Machine-learning estimates, not calculations

compound & space group & system & functional & remark & result \\
\hline
quartz (SiO$_2$) & P3$_2$21, no. 154 & complex formed by a Re atom occupying a Si lattice site and a Mg atom occupying a Si lattice site & estimated DFT-HSE06 & shallow levels aren't counted & transition level above valence band (+2/+1) 1.14 eV \\
monoclinic HfO2 & P21/c & Ca on Hf's site next to interstitial vanadium (V, which isn't a vacancy) & estimated DFT-HSE06 & shallow levels aren't counted & transition level above valence band (+1/0) 3 eV \\
HfZrO4 & Pc & Al on Zr's site next to interstitial Cr, an ordered alloy & ML-predicted DFT-HSE06 & shallow levels aren't counted & transition level above valence band (-2/-3) 5.41 eV \\
β-Si$_3$N$_4$ & - & complex formed by an interstitial K atom and an interstitial H atom & estimated DFT-HSE06 & shallow levels aren't counted & transition level above valence band (+2/0) 2.47 eV \\
hexagonal La$_2$O$_3$ & - & complex formed by a Na atom occupying a La lattice site and a N atom occupying an O lattice site & surrogate DFT-HSE06 & shallow levels aren't counted & transition level above valence band (+1/0) 2.16 eV \\
alpha-Al$_2$O$_3$ & R$\bar{3}$c, no. 167 & complex formed by a P atom occupying an O lattice site and Al on the O site & ML-DFT-HSE06 & shallow levels aren't counted & transition level above valence band (+5/+4) 1.13 eV \\
monoclinic ZrO$_2$ & P2$_1$/c, no. 14 & complex formed by an interstitial Fe atom and a N atom occupying an O lattice site & ML-predicted DFT-HSE06 & shallow levels aren't counted & transition level above valence band (+2/+1) 1.99 eV \\
romarchite (SnO) & - & complex formed by a P atom occupying an O lattice site and an In atom occupying a Sn lattice site & ML-estimated DFT-HSE06 & shallow levels aren't counted & transition level above valence band (-1/-2) 0.48 eV \\
α-CaF$_2$ & - & complex formed by an interstitial H atom and a Cu atom occupying a Ca lattice site & surrogate DFT-HSE06 & shallow levels aren't counted & transition level above valence band (+1/0) 2.87 eV \\
cubic BN & - & complex formed by a F atom occupying a N lattice site and an Al atom occupying a B lattice site & ML-predicted DFT-HSE06 & shallow levels aren't counted & transition level above valence band (+2/+1) 3.18 eV \\
2H-MoS$_2$ & P6$_3$/mmc, no. 194 & complex formed by a Mg atom occupying a Mo lattice site and a C atom occupying a S lattice site & ML-estimated DFT-HSE06 & shallow levels aren't counted & transition level above valence band (-2/-3) 1.31 eV \\
alpha-GaN & - & complex formed by a Te atom occupying a N lattice site and a P atom occupying a N lattice site & ML-DFT-HSE06 & shallow levels aren't counted & transition level above valence band (+3/+2) 0.43 eV \\
wurtzite ZnO & P6$_3$mc, no. 186 & complex formed by a Zn interstitial and an interstitial H atom & ML-predicted DFT-HSE06 & shallow levels aren't counted & transition level above valence band (+3/+1) 2.21 eV \\
bixbyite In2O3 & Ia-3 & Fe on In's site next to W on In's site & estimated DFT-HSE06 & shallow levels aren't counted & transition level above valence band (+3/+2) 1.25 eV \\
cubic diamond (C) & - & complex formed by P at a substitutional site and Cu at a substitutional site & ML-estimated DFT-HSE06 & shallow levels aren't counted & transition level above valence band (0/-1) 2.83 eV \\
beta-Ga$_2$O$_3$ & - & complex formed by an interstitial F atom and a Cl atom occupying an O lattice site & ML-estimated DFT-HSE06 & shallow levels aren't counted & transition level above valence band (+2/+1) 0.34 eV \\
zinc-blende ZnSe & - & complex formed by an interstitial Cu atom and a Ni atom occupying a Zn lattice site & ML-DFT-HSE06 & shallow levels aren't counted & transition level above valence band (+1/0) 1.36 eV \\
2H-WSe$_2$ & P6$_3$/mmc, no. 194 & complex formed by a P atom occupying a Se lattice site and a Hf atom occupying a W lattice site & ML-DFT-HSE06 & shallow levels aren't counted & transition level above valence band (-2/-3) 1.23 eV \\
4H-SiC & - & complex formed by an interstitial vanadium atom and a Hf atom occupying a C lattice site & surrogate DFT-HSE06 & shallow levels aren't counted & transition level above valence band (+2/+1) 1.51 eV \\
rutile SnO$_2$ & P4$_2$/mnm, no. 136 & complex formed by an interstitial C atom and a C atom occupying a Sn lattice site & surrogate DFT-HSE06 & shallow levels aren't counted & transition level above valence band (+4/+2) 1.41 eV \\
wurtzite AlN & P6$_3$mc, no. 186 & complex formed by a Si atom occupying a N lattice site and a Si atom occupying an Al lattice site & ML-DFT-HSE06 & shallow levels aren't counted & transition level above valence band (+1/0) 1.83 eV \\
α-quartz GeO$_2$ & - & complex formed by a P atom occupying a Ge lattice site and a C atom occupying an O lattice site & surrogate DFT-HSE06 & shallow levels aren't counted & transition level above valence band (+1/0) 3.14 eV \\
ZrSiO$_4$ & I4$_1$/amd, no. 141 & complex formed by a Zr-site vacancy and a Ge atom occupying a Zr lattice site & estimated DFT-HSE06 & shallow levels aren't counted & transition level above valence band (-4/-6) 5.68 eV \\
cubic BAs & F-43m & N on As's site next to Zn on B's site & estimated DFT-HSE06 & shallow levels aren't counted & transition level above valence band (+1/-1) 0.1 eV \\